Learned estimates of DFT results for possibly hypothetical materials.

WSi$_2$(110)/1L-α-In$_2$Se$_3$ (tetrahedral In down) contact by ML-r²SCAN+rVV10 → unrelaxed work of separation 1.7 J/m²
NbSe$_2$/1L-Bi$_2$Te$_3$ contact by ML-r²SCAN+rVV10 → unrelaxed work of separation 0.3 J/m²
NiSi$_2$(111)/1L-TiS$_3$ contact by ML-r²SCAN+rVV10 → unrelaxed work of separation 0.6 J/m²
Re(0001)/1L-MoS$_2$ contact by ML-r²SCAN+rVV10 → unrelaxed work of separation 1.6 J/m²
W(100)/1L-PbI$_2$ contact by ML-r²SCAN+rVV10 → unrelaxed work of separation 2.6 J/m²
ZrSiSe/1L-PbI$_2$ contact by ML-r²SCAN+rVV10 → unrelaxed work of separation 0.2 J/m²
monolayer GaSe on Cr(110) by ML-r²SCAN+rVV10 → unrelaxed work of separation 1.4 J/m²
Pt(110)/1L-MoSe$_2$ contact by ML-r²SCAN+rVV10 → unrelaxed work of separation 1.5 J/m²
VS$_2$/1L-SnS$_2$ contact by ML-r²SCAN+rVV10 → unrelaxed work of separation 0.2 J/m²
Cu(111)/1L-InSe contact by ML-r²SCAN+rVV10 → unrelaxed work of separation 0.8 J/m²
Ni(100)/1L-TiS$_3$ contact by ML-r²SCAN+rVV10 → unrelaxed work of separation 3.4 J/m²
Pd(110)/1L-SnO contact by ML-r²SCAN+rVV10 → unrelaxed work of separation 2.6 J/m²
In(101)/1L-MoTe$_2$ contact by ML-r²SCAN+rVV10 → unrelaxed work of separation 0.4 J/m²
Pd(110)/1L-SnSe contact by ML-r²SCAN+rVV10 → unrelaxed work of separation 3.1 J/m²
monolayer MoSe2 on Pb(111) by ML-r²SCAN+rVV10 → unrelaxed work of separation 0.4 J/m²
Fe(110)/1L-MoSSe (S side down) contact by ML-r²SCAN+rVV10 → unrelaxed work of separation 1.6 J/m²